Machine-learning estimates for known or invented materials (not calculations).

ML-r²SCAN gives Ba₃W₂Br₂O₈ [Cmc2₁, no. 36] a max. phonon frequency of 966 cm-1.
ML-r²SCAN gives Mn16Ge4TeS [P4/nmm] a Q_LSP (−ε′/ε″) at 633 nm of 0.0.
ML-r²SCAN gives LaMg2Cu [Pnma] an interband ε_2 at 2 eV of 19.
ML-r²SCAN predicts that BaAgIn₃ [I4mm, no. 107] has a visible light transmittance of a 10 nm film of 29 %.
ML-r²SCAN gives GdZnIn [Fd-3m] an absorption cross section per unit volume of a small sphere in water from 400 to 700 nm of 15 μm²/μm³.
ML-r²SCAN+U gives Gd3Cr3Ga4Te3O24 [P-31c] a saturation magnetization of 0.19 T.
ML-r²SCAN predicts that Sr₂Cu₂Si [C2/c, no. 15] has a formation energy with SOC of -0.2 eV atom⁻¹.
ML-r²SCAN gives La₄RuSb [P2₁/m, no. 11] a hyperbolic window width of 0.00 eV.
ML-r²SCAN predicts that SrCuZnGe₂ [I4̄m2, no. 119] has a Debye temperature of 339 K.
ML-r²SCAN predicts that manganese(II) metaphosphate (210) [Pmna, no. 53] has a predicted energy gap at the surface of 3.7 eV.
ML-r²SCAN shifted to the HSE06 gap with spin–orbit coupling predicts that Cs2SnIBr3 [I4mm] has a refractive index at 589 nm of 2.3.
ML-r²SCAN+rVV10 predicts that Zn2Cr2Cu3Bi5Au3 [Pmma] has a predicted band gap with SOC of 0.0 eV.